interface of Ga0.4375In0.5625As with Al0.625Ga0.375As0.3125Sb0.6875 (substrate: InP(001)); ML-HSE06+SOC (remark: this method failed a lab check); electron barrier from In0.5625Ga0.4375As into Al0.625Ga0.375As0.3125Sb0.6875: 1.03 eV
interface of GaAs0.0625P0.8125Sb0.125 with In0.3125Al0.5Ga0.1875P (substrate: GaAs(001)); ML-HSE06+SOC (remark: this method failed a lab check); electron barrier from GaAs0.0625P0.8125Sb0.125 into In0.3125Al0.5Ga0.1875P: -0.10 eV
interface of Ge0.78125Si0.21875 with Ge0.3125Si0.6875 (substrate: Si0.75Ge0.25(001)); ML-HSE06+SOC (remark: this method failed a lab check); electron barrier from Si0.21875Ge0.78125 into Si0.6875Ge0.3125: -0.20 eV
In0.25Ga0.75As0.6875Sb0.3125/AlAs0.125P0.875 on InP(001); ML-HSE06+SOC (remark: this method failed a lab check); electron barrier from In0.25Ga0.75As0.6875Sb0.3125 into AlAs0.125P0.875: 0.04 eV
interface of indium phosphide with Ga0.375In0.625P (substrate: GaAs(001)); ML-HSE06+SOC (remark: this method failed a lab check); electron barrier from InP into In0.625Ga0.375P: 0.19 eV
interface of Al0.5625In0.4375As with InP0.6875As0.3125 (substrate: InP(001)); ML-HSE06+SOC (remark: this method failed a lab check); electron barrier from In0.4375Al0.5625As into InAs0.3125P0.6875: -0.46 eV
interface of Mg0.25Zn0.75Se with zinc selenide (substrate: GaAs0.25P0.75(110)); ML-HSE06+SOC (remark: this method failed a lab check); electron barrier from Zn0.75Mg0.25Se into ZnSe: 0.01 eV
interface of germanium with Al0.75In0.25As (substrate: GaAs(001)); ML-HSE06+SOC (remark: this method failed a lab check); electron barrier from Ge into In0.25Al0.75As: 0.12 eV